# Predictions of a model fitted to DFT for materials that may not exist (not first-principles results)

Crystal & Space group & Case & Theory & Remark & Result \\
\hline
In0.6875Al0.125Ga0.1875P/In0.1875Al0.3125Ga0.5As on AlAs0.9375P0.0625(001) & - & - & ML-HSE06+SOC & this method failed a lab check & conduction band offset of In0.1875Al0.3125Ga0.5As with respect to In0.6875Al0.125Ga0.1875P 0.0 eV \\
SnAu2GeSe2N2 & #5 & - & ML-r2SCAN and r2SCAN+rVV10 & - & static dielectric constant ε0 11 \\
Zr2Nb3Se3 & #162 & - & ML-r²SCAN & - & bulk resistivity at room temperature 70 μΩ·cm \\
glassy Hf0.87Lu0.13OxNy (N/(N+O) = 0.28) & - & - & ML-r2SCAN+rVV10 & a learned potential made the glass & mass density 9.9 g/cm³ \\
glassy Ba17Sb22Se39Te22 & - & - & ML-r2SCAN with HSE06's shift & a learned potential made the glass; this method failed a lab check & predicted optical band gap Eg from the Tauc plot 1.3 eV \\
YB12 on Si(111), with segregated As & - & - & ML-r2SCAN with HSE06 band edges & this method failed a lab check & Schottky barrier to the conduction band 0.3 eV \\
BaHf2SnS6 & P21/m & (101) surface & ML-r²SCAN & - & ionisation energy 5.2 eV \\
glassy Al0.56Si0.34Ti0.1O1.72 & - & - & an ML model of a learned potential & - & mass density 2.7 g/cm³ \\